A fitted model's guesses for materials that may not exist.

When the LaPt2/diamond(110) metal-semiconductor junction is calculated with ML-r²SCAN with HSE06 band edges (remark: this method failed a lab check), the φBn is 4.01 eV.
We ran ML-r²SCAN with HSE06 band edges on the Ta2Si/Ga2AsSb(110) metal-semiconductor junction (remark: this method failed a lab check) and found that its φBn is 0.05 eV.
When Ta3B4 on BeTe(001) is calculated with ML-r²SCAN with HSE06 band edges (remark: this method failed a lab check), the φBn is 1.97 eV.
We ran ML-r²SCAN with HSE06 band edges on the Ti3Ir/Ga2AsP(001) metal-semiconductor junction (remark: this method failed a lab check) and found that its φBn is 0.92 eV.